A fitted model's guesses for materials that may not exist (not simulated directly).

ML-DFT-r2SCAN run on Ga₄SiSb₂Te (space group I4̄, tetragonal) finished: r2SCAN electronic dielectric constant = 13.9
ML-r2SCAN+rVV10 run on Cs₄PbS₄ (101) surface (space group P1̄, triclinic) finished: valence band maximum below the vacuum level = 3.87 eV
ML-r2SCAN+U run on Rb₃HfF₇ (space group Cm, monoclinic) finished: predicted band gap = 6.51 eV
an ML model of a dielectric-dependent hybrid with spin–orbit coupling run on β-Al₀.₅In₀.₂₅Ga₁.₂₅O₃–β-Al₁.₂₅Ga₀.₇₅O₃ heterointerface on a (010) β-Al₁.₅In₀.₅O₃ substrate (remark: this method failed a lab check) finished: conduction band offset (β-Al₁.₂₅Ga₀.₇₅O₃ relative to β-Al₀.₅In₀.₂₅Ga₁.₂₅O₃) = 1.09 eV